ML estimates for known or invented materials.

[ML-r²SCAN] orthorhombic BaPtZn4 [Pmma, No. 51]: CIELAB lightness L* = 81.2
[ML-r²SCAN] Ni5Mo7 [P2/m]: CIELAB lightness L* = 83.2
[ML-r²SCAN] orthorhombic Ti6RhRu5 [Immm, No. 71]: CIELAB lightness L* = 80.8
[ML-r²SCAN] orthorhombic Ag3Pt2In9 [Immm, No. 71]: CIELAB lightness L* = 87.6
[ML-r²SCAN] Tm2Rh3Sn10 [P4/mbm]: CIELAB lightness L* = 80.6
[ML-r²SCAN] monoclinic ZnGa3Ge [P21/m, No. 11]: CIELAB lightness L* = 90.4
[ML-r²SCAN] orthorhombic ZnHf2 [Cmcm, No. 63]: CIELAB lightness L* = 78.8
[ML-r²SCAN] tetragonal Ir5Mo4 [I4/mmm, No. 139]: CIELAB lightness L* = 84.9